Machine-learning estimates, not calculations

The silicon–fluorine complex (SiGa–FAs) in zinc-blende gallium arsenide in F-43m, #216 was studied in ML-DFT-HSE06 (remark: shallow levels aren't counted), where its transition level ε(1+/1-) measured from the VBM equals 0.96 eV.